Calculated results with some random noise added

crystal	system	theory	remark	result
beta-Ga2O3	Ge on the Ga site paired with an O atom at an interstitial site	approximate HSE06	-	E_B (neutral) 1.12 eV
Hf0.5Zr0.5O2 in hafnia's polar orthorhombic form, with Hf and Zr in alternate (001) planes	first-neighbour pair formed by substitutional N on the O site and the V_O defect	approximate HSE06	a level of N_O–v_O may be missing	complex binding energy for total charge -2 -0.08 eV